formula, symmetry, theory, result
Y3Ge5, P-62c, ML-DFT-r2SCAN, λ_dip (reflectance) 475 nm
ErZrZn, P4/nmm, ML-DFT-r2SCAN, mean sound velocity v_m 2.39 km s⁻¹
Ba2In5Sn, I4mm, ML-DFT-r2SCAN, ε_2 at 0.75 eV excluding the intraband (Drude) term 36.3
AlBSe3, Pna2_1, ML-DFT-r2SCAN, vibrational free energy F_vib at T = 298 K 7 meV atom⁻¹
TiRh5Ga4, I4/mmm, ML-DFT-r2SCAN, ρλ 17.7 ×10⁻¹⁶ Ω m²
CaAs2 (001) surface, I4/mmm, ML-DFT-r2SCAN, mean tensile surface stress (τ_11 + τ_22)/2 0.58 N/m
Ba3O2Sn7, Cmmm, ML-DFT-r2SCAN, estimated energy gap including spin-orbit interaction 0.00 eV
BeScCrTe4, Imma, ML-r²SCAN+rVV10, largest site-resolved magnetic moment 3.10 μB